Calculated results with some random noise added

approximate HSE06 gives C on O's site next to C on O's site in HfZrO4 (space group Pc) (an ordered alloy) (remark: the host may rearrange around C_O–C_O(+8); C_O–C_O(+8) may not be converged; the host may rearrange around C_O–C_O(+6); C_O–C_O(+6) may not be converged; a level of C_O–C_O may be missing) an ε(8+/6+) − E_v of 1.71 eV.